A machine-learned model estimated all of the following values to approximate the stated functional; they are not calculations or measurements. Some random noise has been added.

[surrogate r2SCAN] The relaxed work of separation (cost per unit area of detaching the film, with the impurity on the more favourable face) for Pt(111) on antifluorite-type Li2O(111) with Cr at 9.5 atoms per nm² trapped beneath the film (remark: not checked against measurements) is 1.41 J/m2.
As for CuPd(110) on tugarinovite-type WO2(100) with 1.4e15 atoms/cm² of S where the two meet (remark: this method has passed no lab check, and failed one on pairs that react), the interfacial work of separation (both surfaces relaxed, impurity retained by the one that binds it more strongly) with surrogate r2SCAN+rVV10 comes out at 1.9 J/m².
In this work, the segregation energy (dopant energy at the best interface site minus that inside the semiconductor) for an interstitial N atom at the interface of Ge(110) with an overlayer of Li (remark: an idealized interface) at the surrogate r2SCAN level is -2.7 eV.
The surrogate r2SCAN+rVV10 functional places the interfacial work of separation (both surfaces relaxed, impurity retained by the one that binds it more strongly) for Cu(111) on TaN-ended ε-TaN-type TaN(11-21) with P at a dose of 4.3e14 cm^-2 trapped beneath the film (remark: this method has passed no lab check, and failed one on pairs that react) at 2.53 J/m².
The value we adopt for the surrogate HSE06 association energy (energy released on pairing, with all species neutral) of an adsorbed vanadium atom directly beside the Li_W substitutional defect in monolayer WSe2 is 3.3 eV.
For Sb(0001) bonded to ruthenium diboride-type RuB2(110) with 6.8 atoms of F per square nanometre in between (remark: this method has passed no lab check, and failed one on pairs that react), surrogate r2SCAN+rVV10 gives the relaxed work of separation (cost per unit area of detaching the film, with the impurity on the more favourable face) as about 0.2 J/m2.
For the pair stabilization energy (energy saved by combining two neutral defects into a neutral complex) of Ru on the B sublattice with one Cu atom in an interstitial position as its nearest neighbour in zinc-blende BAs, surrogate HSE06 yields 1.3 eV.
The segregation energy per dopant atom that surrogate r2SCAN assigns to one Mo atom in an interstitial position at the plane of contact between Lu5Si3 and Ge(001) (remark: an idealized interface) is about -3.2 eV.
Checked the surrogate HSE06 pairing energy (isolated neutral defects minus neutral pair, positive if bound) for a complex of S occupying one Se site and As at a site normally held by Se at nearest-neighbour separation in monolayer MoSe2 and got 0.4 eV.
This section concerns an interstitial Ti atom at the interface between LaGe and Si(111) (remark: an idealized interface), whose dopant segregation energy in surrogate r2SCAN is -0.8 eV.
Within the surrogate HSE06 approximation, the pair stabilization energy (energy saved by combining two neutral defects into a neutral complex) for one Hf atom in an interstitial position and Au occupying one Ga site in adjacent positions in the wurtzite GaN lattice takes the value 5.63 eV.
Surrogate r2SCAN predicts the segregation energy per dopant atom for Sn on Ge(001) with Al at an interstitial site at the interface (remark: an idealized interface) to be -2.87 eV.
In this work, the interface segregation energy for the W interstitial at the interface between TiC and Ge(111) (remark: an idealized interface) at the surrogate r2SCAN level is -3.5 eV.
The entry for an extra Co atom between lattice sites and Mg at a site normally held by Si side by side in SiGe (F-43m) records the surrogate HSE06 association energy (energy released on pairing, with all species neutral) as 1.5 eV.
For Na on the Si sublattice directly beside the F interstitial in 3C-SiC, the surrogate HSE06 pair stabilization energy (energy saved by combining two neutral defects into a neutral complex) is 2.7 eV.
